Machine-learning estimates, not calculations

crystal, symmetry, system, theory, remark, result
cubic Sc2O3, Ia-3, one S atom in place of a host O atom with the Cr_i defect as its nearest neighbour, surrogate HSE06, shallow levels aren't counted, ε(0/-1) − E_V 5.27 eV
bixbyite In2O3, Ia-3, As at a site normally held by O and the In vacancy on neighbouring sites, estimated HSE06, -, binding energy (attraction positive) for As_O(+2) + v_In(0) → As_O–v_In(+2) 6.46 eV
Ga2O3, -, "Re interstitial in the +2 charge state, β-phase", ML-estimated r2SCAN, -, diffusion barrier 1 eV
ZnO, P63mc, "Br on the O site paired with a O vacancy carrying total charge +3, wurtzite", surrogate r2SCAN, -, migration energy 1.9 eV
3C-CSi, "F4̄3m, no. 216", "migration of the vanadium interstitial, +2 charge state", surrogate r2SCAN, -, migration barrier 3.08 eV
InP, F-43m, "migration of interstitial nitrogen, zinc-blende, charge -1", ML-estimated r2SCAN, -, migration barrier 1.43 eV
AlN, P63mc, "Br on N moving with a neighbouring V_N carrying total charge +1, wurtzite", ML-r2SCAN, -, migration enthalpy 4.97 eV
polar orthorhombic HfO2, Pca21, interstitial N directly beside Sc occupying one Hf site, ML-estimated HSE06, shallow levels aren't counted, transition level above valence band (+2/+1) 1.51 eV
cubic diamond (C), -, Co atom at an interstitial site beside P on the C site, ML-estimated HSE06, shallow levels aren't counted, charge transition level (0/-1) below the conduction band minimum 0.19 eV
fluorite-type NiSi2, -, substitutional Ba on the Ni sublattice diffusing with a Ni vacancy, ML-r2SCAN, -, energy barrier for diffusion (excluding formation) 3.17 eV
diamond cubic Si, -, nearest-neighbor pair of interstitial Mn and Ag on the Si site, surrogate HSE06, shallow levels aren't counted, 0/-1 level relative to the VBM 0.97 eV
fluorite CaF2, -, Ca_F substitutional defect immediately neighbouring a single Si atom replacing F, ML-predicted HSE06, shallow levels aren't counted, +8/+6 ionization level above the VBM 2.98 eV
alpha-GaN, -, nearest-neighbour pair of interstitial Ga and the Ga_i defect, ML-HSE06, -, pair binding energy at total charge 0 1.37 eV
2H-WS2, P63/mmc, As substituting for S paired with K occupying one W site at nearest-neighbour distance, surrogate HSE06, shallow levels aren't counted, +1/0 thermodynamic level below the CBM 1.4 eV
α-Al2O3, R-3c, Be_Al-N_O complex, surrogate HSE06, shallow levels aren't counted, depth of the +2/+1 level below the CBM 6.13 eV
Si2N2O, Cmc21, "interstitial C [+4], orthorhombic", estimated r2SCAN, -, hopping barrier for long-range diffusion 1.86 eV
α-quartz SiO2, -, 1NN complex of Lu on the Si sublattice with substitutional Al on the Si site, ML-predicted HSE06, shallow levels aren't counted, transition level above valence band (+1/0) 0.76 eV
wurtzite BeO, -, La atom occupying a Be site beside Fe replacing a Be atom, ML-HSE06, shallow levels aren't counted, "0/-1 level, VBM-referenced 7.41 eV"
zircon (ZrSiO4), -, Be on Zr's site next to interstitial C, estimated HSE06, -, association energy for Be_Zr(-1) + C_i(+4) → Be_Zr–C_i(+3) 3.93 eV
cuprite Cu2O, -, "Ti interstitial, q = +4", estimated r2SCAN, -, migration barrier 0.85 eV
β-Si3N4, P63/m, C on Si's site next to Zr on Si's site, estimated HSE06, shallow levels aren't counted, position of the -1/-2 level above the VBM 3.86 eV
HfSiO4, I41/amd, complex of the Mg_Hf substitutional defect and Na substituting for Si at nearest-neighbour separation, ML-predicted HSE06, -, binding energy at E_F = the valence band's top 1.32 eV
zinc-blende GaAs, -, Ta_int with charge +2, surrogate r2SCAN, -, migration barrier 1.78 eV
InGaZnO4, P2/m, "Mn at an In site next to O at a Zn site, an ordered alloy", surrogate HSE06, shallow levels aren't counted, transition level above valence band (+1/0) 1.59 eV
monoclinic ZrO2, P21/c, one As atom in place of a host O atom adjacent to the Li-on-Zr substitution, surrogate HSE06, -, binding energy in the neutral charge state 6.19 eV
ZnTe, F-43m, "fluorine hopping via vacancies, zinc-blende, on Te's site, paired with a vacancy of Te, charge +2", surrogate HSE06, -, migration energy 1.85 eV
HfZrO4, Pc, "Cd atom occupying a Zr site next to a P_Hf substitution, an ordered alloy", ML-HSE06, -, binding energy for all-neutral constituents 4.24 eV
tetragonal SrTiO3, -, K on Sr's site next to a vacancy of Sr, ML-predicted HSE06, -, binding energy for K_Sr(-1) + v_Sr(0) → K_Sr–v_Sr(-1) 0 eV
h-BN, P63/mmc, vacant N site paired with interstitial Cl, surrogate HSE06, -, binding energy (positive if they attract) (v_N(0) + Cl_i(0) → v_N–Cl_i(0)) 4.3 eV
anatase TiO2, -, substitutional Ta on the Ti site paired with a single Sn atom replacing Ti at nearest-neighbour distance, ML-estimated HSE06, -, binding energy when E_F lies at the host's own trapped hole's level -0.04 eV
zinc-blende GaP, -, "Na in interstitial configuration, q = +1", ML-estimated HSE06, -, energy barrier for diffusion (excluding formation) 1.04 eV
zinc-blende ZnS, -, O_S-F_i pair, surrogate HSE06, shallow levels aren't counted, energy of the 0/-1 transition below the conduction band bottom 2.52 eV